Machine-learning estimates, not calculations

Calculations on Sn(100) on an andalusite-structured Al2SiO5(001) substrate with surrogate r2SCAN+rVV10 (remark: this method failed a lab check: a work of adhesion's change between two substrates) yield an interfacial work of separation of 0.55 J/m^2. Calculations on TiSi2(010) [Fddd] on C40 TaGe2(10-11) with surrogate r2SCAN+rVV10 yield an interfacial work of separation of 3.06 J/m^2.